# Learned estimates of DFT results for materials that may not exist

ML-r2SCAN+rVV10 run on ordered Na0.75Li0.25S (P-6m2) finished: hole mass (in the ab plane) = 2.0 m_e
ML-r²SCAN run on Pd2Bi4Ga (C2/m) finished: interband ε2 (1.25 eV) = 44
ML-r²SCAN run on Ra3Cu15Sn16O31 (P21) finished: vibrational free energy (200 K) = 31 meV/atom
ML-r2SCAN+rVV10 run on BaTiO3 (100) (Amm2) with a NbN (10-10) (P-6m2) overlayer finished: shortest distance across = 2.0 Å
ML-r2SCAN+SOC run on K2Pa2O5Cl2 (I4/mmm) finished: conduction spin splitting coefficient α = 0.000 eV Å
ML-r2SCAN+rVV10 run on CsBr (Pm-3m) finished: highest longitudinal phonon frequency at gamma = 131 cm-1
ML-r2SCAN+rVV10 with HSE06 band edges run on Li2O (111) (Fm-3m) with a MgNb2O6 (100) (Pbcn) overlayer finished: conduction offset (film less substrate) = -2.7 eV
ML-r2SCAN+rVV10 run on Sr2AlVO6 (Fm-3m) finished: cohesive energy = 6.1 eV/atom
ML-HSE06 run on CuSi(BO3)2 (R-3) finished: largest atomic moment = 0.8 μB
ML-r²SCAN run on YTi2Co9 (R-3m) finished: spin polarisation of current = 45 %
ML-r²SCAN run on Y9Ga6Fe2Cu2Pt21 (R-3m) finished: resistivity times mean free path along best axis = 20 ×10⁻¹⁶ Ω m²
ML-r²SCAN run on Ta2PdH9 (P4/mmm) finished: absorption of a small sphere in water (400 to 700 nm) = 22 μm²/μm³